Estimated by a model fitted to DFT

{"compound": "HoTe(100)/rhombohedral CuAlO2(01-12) junction", "method": "surrogate r2SCAN+rVV10", "remark": "this method failed a lab check: work of separation", "work of separation [J/m2]": 0.96}
{"compound": "I4/mcm Ir3Si(101) on I4/mmm TiH2(101)", "method": "surrogate r2SCAN+rVV10", "work of separation [J/m2]": 3.82}
{"compound": "P63/mcm Hf5Al3N(10-10) on Cmcm AgCuS(010)", "method": "surrogate r2SCAN+rVV10", "remark": "this method failed a lab check: work of separation", "work of separation [J/m2]": 2.93}
{"compound": "Pm-3m CoAl(110) on C2/m Pt3Si(10-1)", "method": "surrogate r2SCAN+rVV10", "work of separation [J/m2]": 3.73}
{"compound": "Na(111)/Pt3Te4(0001) junction", "method": "surrogate r2SCAN+rVV10", "work of separation [J/m2]": 0.92}
{"compound": "trigonal La2O3(01-11)/RbDyS2(11-20) junction", "method": "surrogate r2SCAN+rVV10", "work of separation [J/m2]": 1.06}
{"compound": "CuS(0001)/AuZn(100) junction", "method": "surrogate r2SCAN+rVV10", "work of separation [J/m2]": 1.9}
{"compound": "Ni3Ge(100)/LaNi2(110) junction", "method": "surrogate r2SCAN+rVV10", "work of separation [J/m2]": 3.89}
{"compound": "YRh2(110)/NdGaO3(001) junction", "method": "surrogate r2SCAN+rVV10", "remark": "this method failed a lab check: work of separation", "work of separation [J/m2]": 2.41}
{"compound": "tetragonal BaTiO3(210)/RbNdS2(10-14) junction", "method": "surrogate r2SCAN+rVV10", "work of separation [J/m2]": 1.36}
{"compound": "LaSn3(100)/TiW(100) [bcc (100)] junction", "method": "surrogate r2SCAN+rVV10", "work of separation [J/m2]": 3.24}
{"compound": "ScNi2(111)/hexagonal La(0001) junction", "method": "surrogate r2SCAN+rVV10", "work of separation [J/m2]": 3.07}
{"compound": "InGaAs2(100) [zincblende (110)]/SrHfO3(010) junction", "method": "surrogate r2SCAN+rVV10", "work of separation [J/m2]": 0.74}
{"compound": "ScPd3(100)/Ge3N4(10-10) junction", "method": "surrogate r2SCAN+rVV10", "remark": "this method failed a lab check: work of separation", "work of separation [J/m2]": 2.84}
{"compound": "Cr3C(001)/CdO(100) junction", "method": "surrogate r2SCAN+rVV10", "remark": "this method failed a lab check: work of separation", "work of separation [J/m2]": 2.62}
{"compound": "zircon-structured YVO4(100)–TiN(001) interface", "method": "surrogate r2SCAN+rVV10", "remark": "this method failed a lab check: a work of adhesion's change between two substrates", "work of separation [J/m2]": 1.16}